Estimated by a model fitted to DFT

* m-HfO2, first-neighbour pair formed by Re at a site normally held by Hf and the O monovacancy: estimated HSE06 (remark: shallow levels aren't counted) ε(-2/-3) above the valence band maximum 5.16 eV